- monolayer PtTe2 on Cd(0001): ML-r2SCAN+rVV10 unrelaxed work of separation 0.57 J/m²
- Hf (0001)/ML Bi2Te3 junction: ML-r2SCAN+rVV10 unrelaxed work of separation 3.29 J/m²
- ScAs5C6 (space group P4/mmm): ML-r2SCAN bulk modulus 100 GPa
- GaLa/amorphous Al2O3 interface: ML-r2SCAN (remark: a learned potential made the glass; this method failed a lab check) effective work function 3.34 eV
- amorphous SiO2/HfO2 stack with an oxide layer whose cations are 75% barium and 25% polonium: ML-r2SCAN (remark: a learned potential made the glass; this method failed a lab check; the HfO2 is largely crystalline) threshold shift -1.342 V
- NaCaYMoO6 (space group P21), O_Na–Na_O double antisite, charge: 0: ML-r2SCAN+rVV10 energy to exchange two nearby atoms 3.57 eV
- lanthanum ruthenium iron silicide (LaRuFe2Si2) (space group Amm2): ML-r2SCAN plasma frequency 2.15 eV
- amorphous As55Ge16Te29: ML-r2SCAN (remark: a learned potential made the glass) static dielectric constant 19.5